Q: What does ML-r2SCAN+rVV10 with HSE06 band edges give for Ge(100) with an Ag₃Sn(021) overlayer (remark: this method failed a lab check)?
A: The electron barrier is 0.67 eV.

Q: What does ML-r²SCAN give for LiBi4AuO8 (space group P1)?
A: The static dielectric constant is 30.1.

Task: estimate the ML-r2SCAN+rVV10 with HSE06 band edges result for H in an interstitial position in hexagonal MoTe₂ (space group P6₃/mmc, hexagonal) (Δμ at the growth limit of lowest defect ΔH_f) (remark: further charges may be stable).
Answer: formation energy with Fermi level in mid gap 1.21 eV

Task: estimate the ML-r2SCAN+rVV10 with HSE06 band edges result for R-3c Cr2O3(01-12) on Fm-3m KCl(100).
Answer: valence offset (film less substrate) 1.74 eV

Q: What does ML-r2SCAN+rVV10 give for monolayer MoSe2 on Ca2N?
A: The unrelaxed work of separation is 1.55 J/m².

Task: estimate the ML-HSE06 result for C6H4N2S2 (space group P21/c).
Answer: estimated band gap 3.18 eV

Task: estimate the ML-r2SCAN+rVV10 result for monoclinic KAgSn₂Si₃As₆ (space group P2₁/m, monoclinic) (temperature: 300).
Answer: mean lattice thermal conductivity with one isotope of each element at 300 K by the Boltzmann equation in r2SCAN 1.22 W/(m K)

Task: estimate the ML-r²SCAN result for orthorhombic Li₂IrNbO₄ (space group Pmma, orthorhombic).
Answer: electronic permittivity by r2SCAN 8.1